Output of a DFT surrogate.

Within ML-r²SCAN+rVV10, Mg₀.₈₅Bi₀.₁₂La₀.₀₃O₁.₀₇₅ glass (remark: a learned potential made the glass) is found to have a density of 4.23 g/cm³.